compound & space group & method & remark & highest Γ-point phonon frequency [cm⁻¹] \\
\hline
Cl₆Mn₂Rh & Pnnm & ML-r2SCAN meta-GGA & without LO-TO splitting & 310 \\
Ag4TeS & Imma & ML-r2SCAN+rVV10 & without LO-TO splitting & 265 \\
stenonite (AlCF₅O₃Sr₂) & - & ML-r2SCAN meta-GGA & without LO-TO splitting & 1577 \\
Cl₇Cu₇O₁₈SiSr₁₆ & P-1 & ML-HSE06 hybrid DFT & without LO-TO splitting & 816 \\